Machine-learning estimates, not calculations

crystal & functional & remark & result \\
\hline
Im-3m Li(100) on Pm-3m LuMg(100) & ML-predicted r²SCAN+rVV10 & - & ideal work of separation (W_sep) 1.45 J/m² \\
Pm-3n V3Sn(100) on Pm-3m CoGa(111) & ML-predicted r²SCAN+rVV10 & - & ideal work of separation (W_sep) 4.57 J/m² \\
Pt(110)/Ag2SO4(011) stack & ML-predicted r²SCAN+rVV10 & this method failed a lab check: work of separation & ideal work of separation (W_sep) 1.7 J/m² \\
Cd(0001)/hexagonal Co(10-11) stack & ML-predicted r²SCAN+rVV10 & - & ideal work of separation (W_sep) 2.18 J/m² \\
ZrAl3(001)/Sb2Se3(101) stack & ML-predicted r²SCAN+rVV10 & this method failed a lab check: work of separation & ideal work of separation (W_sep) 1.28 J/m² \\
TiSi2(001) (Fddd)/CaBr2(110) stack & ML-predicted r²SCAN+rVV10 & this method failed a lab check: work of separation & ideal work of separation (W_sep) 0.43 J/m² \\
Nb2B3(010)/ZnP2(001) stack & ML-predicted r²SCAN+rVV10 & this method failed a lab check: work of separation & ideal work of separation (W_sep) 2.03 J/m² \\
Pbam Y4C5(010) on P63/m Ti3Se4(10-10) & ML-predicted r²SCAN+rVV10 & - & ideal work of separation (W_sep) 2.33 J/m² \\
Ru5Si3(010)/CaCO3(10-14) stack & ML-predicted r²SCAN+rVV10 & this method failed a lab check: work of separation & ideal work of separation (W_sep) 0.96 J/m² \\
CoAl(110) on ZnF2(110) (rutile structure) & ML-predicted r²SCAN+rVV10 & this method failed a lab check: a work of adhesion's change between two substrates & separation work 0.73 J/m² \\
P6/mmm ScB2(10-11) on P63mc BeO(11-20) & ML-predicted r²SCAN+rVV10 & this method failed a lab check: work of separation & ideal work of separation (W_sep) 0.74 J/m² \\
Na3AgO2(001)/Cu2ZnSnS4(100) stack & ML-predicted r²SCAN+rVV10 & - & ideal work of separation (W_sep) 0.66 J/m² \\
hexagonal La(0001)/ZrNi3(10-10) stack & ML-predicted r²SCAN+rVV10 & - & ideal work of separation (W_sep) 3.43 J/m² \\
Fm-3m HfN(100) on I222 Ag2BaSnS4(001) & ML-predicted r²SCAN+rVV10 & this method failed a lab check: work of separation & ideal work of separation (W_sep) 1.59 J/m² \\
interface between Ta(110) and zircon-type YVO4(100) & ML-predicted r²SCAN+rVV10 & this method failed a lab check: a work of adhesion's change between two substrates & separation work 1.76 J/m² \\
AgI(110)/ZnSb2O6(100) stack & ML-predicted r²SCAN+rVV10 & - & ideal work of separation (W_sep) 0.45 J/m² \\